Estimated by a model fitted to DFT

cementite-type Cr3C (001)/hexagonal Zn (0001) stack; surrogate r²SCAN+rVV10; separation work: 3.58 J m-2
tetragonal Ba2SnO4 (001)/cubic ScNiSb (100) stack; surrogate r²SCAN+rVV10; separation work: 1.12 J m-2
P63/mcm Hf5Si3(10-10) on Pm-3m NdCd(110); surrogate r²SCAN+rVV10; separation work: 2.83 J m-2
rhombohedral PdCoO2 (01-12)/bcc Li (110) stack; surrogate r²SCAN+rVV10; separation work: 2.64 J m-2
tetragonal Ta2Si (211)/monoclinic CuAl (10-1) stack; surrogate r²SCAN+rVV10; separation work: 3.56 J m-2
cubic SrZrO3 (110)/cubic KMgF3 (110) stack; surrogate r²SCAN+rVV10; separation work: 2.14 J m-2
tetragonal NbAs (001)/cubic BaO (100) stack; surrogate r²SCAN+rVV10 (remark: this method failed a lab check: work of separation); separation work: 1.43 J m-2
Pm-3m Sc3InN(100) on Fm-3m Pt(110); surrogate r²SCAN+rVV10; separation work: 4.83 J m-2
cubic KBr (100)/rhombohedral CuAlO2 (11-20) stack; surrogate r²SCAN+rVV10; separation work: 0.63 J m-2
trigonal Ag2F (01-11)/tetragonal Ti4O5 (001) stack; surrogate r²SCAN+rVV10; separation work: 2.18 J m-2
fcc Cu (100)/hexagonal NiAs (10-10) stack; surrogate r²SCAN+rVV10; separation work: 2.32 J m-2
rhombohedral Sr2NBr (0001)/monoclinic PrNbO4 (22-1) stack; surrogate r²SCAN+rVV10; separation work: 0.61 J m-2
Pm-3m FeCo(110) on Pm-3m ZrIr3(110); surrogate r²SCAN+rVV10; separation work: 5.02 J m-2
cubic Nb3Pt (111)/cubic Cs2PtCl6 (111) stack; surrogate r²SCAN+rVV10 (remark: this method failed a lab check: work of separation); separation work: 1.69 J m-2
cubic Rb2Se (110)/orthorhombic BiInO3 (110) stack; surrogate r²SCAN+rVV10; separation work: 0.78 J m-2
cubic CaTe (100)/cubic PbSe (111) stack; surrogate r²SCAN+rVV10; separation work: 0.33 J m-2
tetragonal ScVO4 (100)/trigonal La2O3 (0001) stack; surrogate r²SCAN+rVV10; separation work: 0.92 J m-2
BaF2 (111) with a RuAl (110) overlayer; surrogate r²SCAN+rVV10 (remark: this method failed a lab check: a work of adhesion's change between two substrates); ideal work of separation (W_sep): 0.57 J m-2
Im-3m Nb(110) on P21 Te2O5(100); surrogate r²SCAN+rVV10 (remark: this method failed a lab check: work of separation); separation work: 4.53 J m-2
tetragonal MnPd (001)/spinel ZnCr2O4 (100) stack; surrogate r²SCAN+rVV10 (remark: this method failed a lab check: work of separation); separation work: 2.77 J m-2
monoclinic ZrS3 (001)/monoclinic TaON (100) stack; surrogate r²SCAN+rVV10; separation work: 0.31 J m-2
L21 Co2FeGa (111)/cubic Mo3Si (111) stack; surrogate r²SCAN+rVV10; separation work: 6.09 J m-2
Pm-3m NbIr3(110) on Pnma MoO3(100); surrogate r²SCAN+rVV10 (remark: this method failed a lab check: work of separation); separation work: 2.16 J m-2
P-3m1 PdTe2(0001) on P4/mcc NbTe4(100); surrogate r²SCAN+rVV10; separation work: 0.39 J m-2